| Formula | Space group | Case | Functional | Result |
|---|---|---|---|---|
| Cr5Fe2O14Sn | P4_2/mnm | - | ML-r2SCAN meta-GGA | mean sound speed 4.98 km/s |
| Cs2F9Na3Rh | P-3m1 | - | ML-r2SCAN shifted to the HSE06 gap | onset of direct absorption at 1 per μm 2.35 eV |
| Br3CsSr | Pm-3m | (221)-oriented surface, from the bulk band edges | ML-r2SCAN+rVV10 | electron affinity 1.51 eV |
| BaO12P4Sr | C2/m | - | ML-r2SCAN shifted to the HSE06 gap | onset of direct absorption at 1 per μm 8.23 eV |